Within ML-r²SCAN+rVV10 and r²SCAN, AlAgP2Se6 (space group R3) is found to have a largest harvesting figure of 0.2 GPa.
Within ML-DFT-r2SCAN, CdBaSiO4 (space group Ama2) is found to have a largest harvesting figure of 3.0 GPa.
Within ML-r²SCAN+U and HSE06, Ba3CrSbO7 (space group I4mm) is found to have a largest harvesting figure of 1.0 GPa.
intermetallic Cs4Zn2PbSn (space group Amm2) was studied in ML-DFT-r2SCAN, where its largest harvesting figure equals 0.0 GPa.
Within ML-DFT-r2SCAN, RbPt2WSe2S3 (space group Pc) is found to have a largest harvesting figure of 0.3 GPa.
Cu2ZrF8 (space group I222) was studied in ML-r²SCAN and HSE06, where its largest harvesting figure equals 0.2 GPa.
mercury indium selenide (Hg3In2Se6) (space group R3) was studied in ML-r²SCAN+rVV10 and r²SCAN, where its largest harvesting figure equals 1.0 GPa.
magnesium gallium aluminum selenide (MgGaAlSe4) (space group I-4) was studied in ML-r²SCAN+rVV10 and r²SCAN, where its largest harvesting figure equals 0.5 GPa.
Hf3S3N2 (space group Cmc2_1) was studied in ML-DFT-r2SCAN, where its largest harvesting figure equals 0.5 GPa.
BaTeO3 (space group P2_1) was studied in ML-DFT-r2SCAN, where its largest harvesting figure equals 1.0 GPa.
Within ML-r²SCAN+U and HSE06, lanthanum cobalt scandium oxide (LaCoScO6) (space group P312) is found to have a largest harvesting figure of 1.9 GPa.
indium aluminum phosphide (In3AlP4) (space group P-43m) was studied in ML-DFT-r2SCAN, where its largest harvesting figure equals 0.0 GPa.
CrLiAs2O7 (space group C2) was studied in ML-r²SCAN+U and HSE06, where its largest harvesting figure equals 4.7 GPa.
gadolinium nickel aluminum telluride (Gd3NiAlTe7) (space group P6_3) was studied in ML-r²SCAN and HSE06, where its largest harvesting figure equals 1.0 GPa.
scandium lutetium oxide (Sc3Lu13O24) (space group C2) was studied in ML-r²SCAN and HSE06, where its largest harvesting figure equals 0.0 GPa.
GaGe3TeAsS7 (space group Fdd2) was studied in ML-r²SCAN+rVV10 and r²SCAN, where its largest harvesting figure equals 0.9 GPa.
Within ML-DFT-r2SCAN, Be2ScNdSr2S2O5 (space group Cmc2_1) is found to have a largest harvesting figure of 1.1 GPa.
Within ML-DFT-r2SCAN, gallium aluminum phosphide (Ga3AlP4) (space group I-42m) is found to have a largest harvesting figure of 0.1 GPa.
Within ML-DFT-r2SCAN, Zr2Pt2CoBi (space group I-42d) is found to have a largest harvesting figure of 0.4 GPa.
copper tantalum niobium oxide (Cu6TaNbO8) (space group F-43m) was studied in ML-DFT-r2SCAN, where its largest harvesting figure equals 1.2 GPa.
Within ML-DFT-r2SCAN, Cu2Y2O2TeS (space group P4mm) is found to have a largest harvesting figure of 0.5 GPa.
Ga2Sb3PO13 (space group P3) was studied in ML-DFT-r2SCAN, where its largest harvesting figure equals 1.7 GPa.
Within ML-DFT-r2SCAN, Ga2O5Se (space group P1) is found to have a largest harvesting figure of 6.2 GPa.
Within ML-r²SCAN+rVV10 and r²SCAN, NaTlAgAsO3 (space group C2) is found to have a largest harvesting figure of 0.9 GPa.
Within ML-DFT-r2SCAN, SnLi2TeO6 (space group Pnn2) is found to have a largest harvesting figure of 3.3 GPa.
Within ML-DFT-r2SCAN, calcium chromium oxide (CaCr2O7) (space group P2_1) is found to have a largest harvesting figure of 0.6 GPa.
ZnRb3SbSe (space group R3m) was studied in ML-r²SCAN+rVV10 and r²SCAN, where its largest harvesting figure equals 0.1 GPa.
Within ML-r²SCAN+U and HSE06, CrGeSbO6 (space group P4_2nm) is found to have a largest harvesting figure of 0.0 GPa.
Cu3TaTe4 (space group Fmm2) was studied in ML-r²SCAN+rVV10 and r²SCAN, where its largest harvesting figure equals 0.2 GPa.
RhGaTeO6 (space group P4_2nm) was studied in ML-DFT-r2SCAN, where its largest harvesting figure equals 0.2 GPa.
lithium platinum fluoride (Li2PtF6) (space group P321) was studied in ML-DFT-r2SCAN, where its largest harvesting figure equals 0.2 GPa.
Within ML-DFT-r2SCAN, Ca8PbSn3O16 (space group P4mm) is found to have a largest harvesting figure of 0.6 GPa.